According to ML-r2SCAN, the (11-20) face of Rb2TiW3O12 in R3m, #160 has an IP of 7.4 eV.